# Properties predicted by machine learning for materials that may not exist

[ML-r2SCAN with HSE06's shift] amorphous Si79La21 oxynitride with 82% N (remark: a learned potential made the glass; this method failed a lab check): estimated optical band gap (Tauc) = 4.20 eV
[ML-HSE06 on a learned potential's paths] Mg₂SnS₄ (Cmmm, No. 65), Sᵢ diffusion, path: the easiest: migration energy = 0.67 eV
[ML-r2SCAN] CoGe (P213), Co and Ge on each other's sites, charge: 0: energy required to interchange two atoms on nearby lattice sites = 2.77 eV
[ML-HSE06] Rb2Eu4Cu2Se9S3 (P2/m): estimated E_g = 0.00 eV
[ML-r2SCAN with hybrid band edges] amorphous Ho1O1.29N0.14 on 4H-SiC (remark: a learned potential made the glass; this method failed a lab check; 4f levels left out): conduction-band offset ΔE_c (Ho₁O₁.₂₉N₀.₁₄ relative to 4H-SiC) = -0.16 eV
[ML-r2SCAN+U] Tl₂V₂HCl₉ (Aea2, No. 41): m_e* = 13.9 m_0
[ML-r2SCAN] ZnAl₂GeN₄ (Pmn2₁, No. 31): clamped-ion dielectric permittivity ε(∞) = 4.72
[ML-r2SCAN] Cs₃KLi₄Ag₄As₄ (P2₁/m, No. 11): rigidity modulus = 12.4 GPa
[ML-r2SCAN+rVV10 with HSE06 band edges] Ag₂MgSiTe₄ (I-42m, No. 121), Hᵢ, growth conditions most conducive to defect formation (remark: further charges may be stable): formation energy (E_F = E_g/2) = 1.57 eV
[ML-r2SCAN+rVV10] amorphous Zr86Al7Y7 oxide (remark: a learned potential made the glass): E_form = -3.66 eV atom⁻¹
[ML-HSE06 with spin–orbit coupling] junction between ZnCdSe (50% Zn) and Zn₀.₂₅Mg₀.₇₅S₀.₃₇₅Se₀.₆₂₅, pseudomorphic on Si₀.₈₇₅Sn₀.₁₂₅(110) (remark: this method failed a lab check): conduction band offset of Zn₀.₂₅Mg₀.₇₅S₀.₃₇₅Se₀.₆₂₅ with respect to Zn₀.₅Cd₀.₅Se = 0.76 eV
[ML-r2SCAN] Ta₃Mo/a-Al₂O₃ interface (remark: a learned potential made the glass): work of separation W_sep without relaxation = 2.92 J m-2
[ML-r2SCAN] Cs₄SbO₅ (I4, No. 79): estimated E_g = 0.74 eV
[ML-r2SCAN] In3ScN4 (P21): K_0 = 142 GPa
[ML-r2SCAN+rVV10 with HSE06 band edges] Fm-3m CaF2(111) on Pm-3m CsPbF3(100): valence band offset of CaF₂ with respect to CsPbF₃ = -4.39 eV
[ML-HSE06] ordered In₀.₅Al₀.₅Cl₂ (P2₁2₁2₁, No. 19): estimated E_g = 4.91 eV
[ML-r2SCAN+rVV10 with HSE06 band edges] P6222 TaGe2(10-11) on P4/nmm LaSF(001) (remark: this method failed a lab check): Schottky barrier to the conduction band = -0.10 eV
[ML-r2SCAN] CsBaCaH₃S (101) surface (P4/nmm, No. 129): γ_surf = 0.38 J m-2
[ML-r2SCAN with hybrid band edges] amorphous Tm0.7Al0.3O1.29N0.14 on In2AsP (remark: a learned potential made the glass; this method failed a lab check; 4f levels left out): conduction-band offset ΔE_c (Tm₀.₇Al₀.₃O₁.₂₉N₀.₁₄ relative to In₂AsP) = 2.84 eV
[ML-r2SCAN with HSE06 band edges] Ba₃MgV₂O₉ (P-3m1, No. 164), P_Mg, growth conditions most conducive to defect formation (remark: further charges may be stable): formation energy (E_F = E_g/2) = -1.83 eV
[ML-r2SCAN+rVV10] BeSe (110)/BaZnF₄ (010) (remark: this method failed a lab check): ideal work of separation = 0.66 J m-2
[ML-r2SCAN+rVV10] amorphous Sn57Zr21Ga14Zn8 oxide (remark: a learned potential made the glass): E_form = -2.18 eV atom⁻¹
[ML-r2SCAN+rVV10] Nb (110)/ML ZrS₂ junction: ideal work of separation (unrelaxed) = 2.94 J m-2
[ML-r2SCAN+rVV10] VTe₂/ML Sb₂Te₃ junction: ideal work of separation (unrelaxed) = 0.27 J m-2
[ML-r2SCAN+rVV10] CoAl(110) on Y2SiO5(001) (X2 oxyorthosilicate structure) (remark: this method failed a lab check): ideal work of separation = 1.09 J m-2
[ML-r2SCAN] Li₃Co₅S₉ (P-31m, No. 162): estimated E_g = 0.68 eV
[ML-r2SCAN+rVV10] amorphous iron-tungsten (89 at.% Fe and 11 at.% W, mass density 2.310 g cm⁻³) (remark: a learned potential made the glass): tensile modulus = 186 GPa
[ML-r2SCAN] CdHgGeS₄ (I-4, No. 82): clamped-ion dielectric permittivity ε(∞) = 6.13
[ML-r2SCAN on a learned potential's paths] SrMoAsO₆ (P312, No. 149), Srᵢ diffusion, ion charge: 2, path: the easiest: migration energy = 0.86 eV
[ML-r2SCAN] Y₂Zn₂AsP₂N₃ (Pnma, No. 62): rigidity modulus = 65 GPa
[ML-r2SCAN] NbBeSi (11-20) surface (P6₃/mmc, No. 194): γ_surf = 1.77 J m-2
[ML-r2SCAN+rVV10] SnSe₂ (I4/mcm, No. 140), interchange of one Sn atom and one Se atom, charge: 0: energy required to interchange two atoms on nearby lattice sites = 2.01 eV